# Machine-learning estimates

ML-r2SCAN with HSE06 band edges run on Pt2Si on GaAs(001) (remark: this method failed a lab check) finished: electron barrier height = 0.8 eV
ML-r2SCAN with HSE06 band edges run on GdB2 on AlGaN2(000-1) (remark: this method failed a lab check; 4f levels left out) finished: electron barrier height = 0.8 eV
ML-r2SCAN with HSE06 band edges run on interface between MoNi4 and InAlAs2(001) (remark: this method failed a lab check) finished: electron barrier height = 0.6 eV
ML-r2SCAN with HSE06 band edges run on interface between PdCu3 and AlGaAs2(110) (remark: this method failed a lab check) finished: electron barrier height = 0.9 eV
ML-r2SCAN with HSE06 band edges run on interface between PdH and AlN(0001) (remark: this method failed a lab check) finished: electron barrier height = 3.1 eV
ML-r2SCAN with HSE06 band edges run on interface between HfRh and Ge(100) (remark: this method failed a lab check) finished: electron barrier height = 0.5 eV
ML-r2SCAN with HSE06 band edges run on interface between TiIr and β-Ga2O3(-201) (remark: this method failed a lab check) finished: electron barrier height = -0.1 eV
ML-r2SCAN with HSE06 band edges run on interface between VNi2Ga and CdSe(10-10) (remark: this method failed a lab check) finished: electron barrier height = -0.2 eV
ML-r2SCAN with HSE06 band edges run on interface between PtSi and c-BN(001) (remark: this method failed a lab check) finished: electron barrier height = 3.1 eV
ML-r2SCAN with HSE06 band edges run on interface between Nb3Pt and AlGaN2(000-1) (remark: this method failed a lab check) finished: electron barrier height = 1.8 eV
ML-r2SCAN with HSE06 band edges run on interface between LaIr5 and ZnSe(001) (remark: this method failed a lab check) finished: electron barrier height = 0.9 eV
ML-r2SCAN with HSE06 band edges run on ReO3 on SiGe(001) (remark: this method failed a lab check) finished: electron barrier height = 0.8 eV
ML-r2SCAN with HSE06 band edges run on interface between Zr3Au and Ge(111) (remark: this method failed a lab check) finished: electron barrier height = 0.4 eV
ML-r2SCAN with HSE06 band edges run on YCu2 on InAs(001) (remark: this method failed a lab check) finished: electron barrier height = -0.7 eV
ML-r2SCAN with HSE06 band edges run on interface between TiSi and AlN(0001) (remark: this method failed a lab check) finished: electron barrier height = 2.5 eV
ML-r2SCAN with HSE06 band edges run on La3Se4 on ZnO(0001) (remark: this method failed a lab check) finished: electron barrier height = -0.8 eV
ML-r2SCAN with HSE06 band edges run on interface between Yb3Ge5 and In2AsP(110) (remark: this method failed a lab check) finished: electron barrier height = -0.2 eV
ML-r2SCAN with HSE06 band edges run on interface between Ag3Sb and 4H-SiC(000-1) (remark: this method failed a lab check) finished: electron barrier height = 2.7 eV
ML-r2SCAN with HSE06 band edges run on TaB on ZnS(001) (remark: this method failed a lab check) finished: electron barrier height = 1.1 eV
ML-r2SCAN with HSE06 band edges run on interface between TiCr2 and F-terminated diamond(111) (remark: this method failed a lab check) finished: electron barrier height = 0.7 eV
ML-r2SCAN with HSE06 band edges run on K on AlGaN2(000-1) (remark: this method failed a lab check) finished: electron barrier height = 3.3 eV
ML-r2SCAN with HSE06 band edges run on interface between YPt2 and InAlP2(110) (remark: this method failed a lab check) finished: electron barrier height = 1.0 eV
ML-r2SCAN with HSE06 band edges run on interface between Fe and AlGaN2(0001) (remark: this method failed a lab check) finished: electron barrier height = 1.9 eV
ML-r2SCAN with HSE06 band edges run on Ti2Ga3 on O-terminated diamond(001) (remark: this method failed a lab check) finished: electron barrier height = 3.0 eV
ML-r2SCAN with HSE06 band edges run on interface between ZrRh3 and Si(110), with As segregation (remark: this method failed a lab check) finished: electron barrier height = 0.5 eV
ML-r2SCAN with HSE06 band edges run on WIr on AlP(001) (remark: this method failed a lab check) finished: electron barrier height = 0.7 eV
ML-r2SCAN with HSE06 band edges run on interface between Er3Si5 and 6H-SiC(0001) (remark: this method failed a lab check; 4f levels left out) finished: electron barrier height = 1.0 eV
ML-r2SCAN with HSE06 band edges run on interface between Pt3Si and AlGaAs2(001) (remark: this method failed a lab check) finished: electron barrier height = 1.0 eV
ML-r2SCAN with HSE06 band edges run on interface between La3In and c-BN(110) (remark: this method failed a lab check) finished: electron barrier height = 2.6 eV
ML-r2SCAN with HSE06 band edges run on interface between TiPt8 and 3C-SiC(100) (remark: this method failed a lab check) finished: electron barrier height = 0.7 eV
ML-r2SCAN with HSE06 band edges run on interface between VIr3 and O-terminated diamond(100) (remark: this method failed a lab check) finished: electron barrier height = 3.3 eV
ML-r2SCAN with HSE06 band edges run on interface between ScPt3 and AlN(0001) (remark: this method failed a lab check) finished: electron barrier height = 3.2 eV